Learned estimates of DFT results for known or invented materials (not first-principles results)

Compound & Symmetry & Case & Functional & Remark & Result \\
\hline
amorphous lanthanum zirconium niobium oxide (La0.46Zr0.45Nb0.09O1.815) & - & - & ML-r2SCAN+rVV10 & a learned potential made the glass & E 101 GPa \\
Sc6Fe16Ge7 & Fm-3m & - & ML-r2SCAN, quasi-harmonic to first order & - & r²SCAN orientation-averaged coefficient of linear thermal expansion at room temperature 9.9 10⁻⁶/K \\
tetragonal AlGaAs2(100) [zincblende (110)]/tetragonal BaZrN2(001) heterostructure & - & - & ML-r2SCAN+rVV10 with HSE06 band edges & - & VBO (AlGaAs2 − BaZrN2) -0.92 eV \\
2L-La2GeI2 & - & - & ML-r2SCAN+rVV10 & this method failed a lab check & separation work 0.197 J/m² \\
TaGa2Al & P4/mmm & (111) slab & ML-DFT-r2SCAN & - & specific surface energy 0.77 J/m² \\
amorphous Ge48Sb17Se22S13 & - & - & ML-r2SCAN+rVV10 & a learned potential made the glass & E 39.1 GPa \\
Sr2NiGa7 & P-4m2 & - & ML-DFT-r2SCAN & - & predicted VBM–CBM gap 0.00 eV \\
cubic AgCl(100)/tetragonal LaOF(001) interface & - & - & ML-r2SCAN+rVV10 & this method failed a lab check & interface separation energy 0.90 J/m² \\
Zn2GaO4 & R-3 & - & ML-r2SCAN+U & - & modulus of elasticity in shear 24.7 GPa \\
Zr & Im-3m & strontium dissolved at low concentration & ML-DFT-r2SCAN & - & solution energy relative to the elemental solute 1.83 eV \\
Ni6GaO8 & Fm-3m & neutral O vacancy, O-rich & ML-DFT-r2SCAN & - & formation enthalpy 3.02 eV \\
trigonal MgBr2(0001)/PbFCl-type BaHCl(001) heterostructure & - & - & ML-r2SCAN+rVV10 with HSE06 band edges & - & VBO (MgBr2 − BaHCl) -1.73 eV \\